Estimates for ideal, clean interfaces

estimated r2SCAN+rVV10 gives a hexagonal Ru7B3 (0001)/cubic BeSe (111)A stack (remark: this method failed a lab check: work of separation) a work of separation of 2.7 J/m².
estimated r2SCAN+rVV10 predicts that a Td-WTe2 (001)/cubic Ti2C (111) stack has a work of separation of 2.2 J/m².